Estimated by a model fitted to DFT

Task: estimate the estimated r2SCAN+rVV10 result for Hf(0001) on WSi2(101) (molybdenum disilicide structure) (remark: this method has passed no lab check, and failed one on pairs that react).
Answer: work of interfacial separation per unit area 4.2 J/m²

Q: What does estimated r2SCAN+rVV10 give for the MoN (11-20) (P6_3mc)/WC (11-20) (P-6m2) interface?
A: The interface separation energy is 5.7 J/m².